# Learned estimates of DFT results for real and hypothetical materials (not simulated directly)

compound  symmetry  case  functional  remark  defect formation energy (DFE) with EF at the center of the band gap, under defect-favoring growth conditions [eV]
tetragonal CaMgNH  P4mm  Li on the Ca site  an ML model of the study of a defect (r2SCAN, against HSE06's band edges)  further charges may be stable  1.16
cubic Bi3Ga5O12  Ia-3d  interstitial Li  an ML model of the study of a defect (r2SCAN, against HSE06's band edges)  further charges may be stable  2.06